Surrogate-model predictions

* Hf₃Al₃C₅(0001) (P6₃/mmc)/Co₂MnSi(111) (Fm3̄m) interface: surrogate r2SCAN+rVV10 work of separation 3.51 J/m²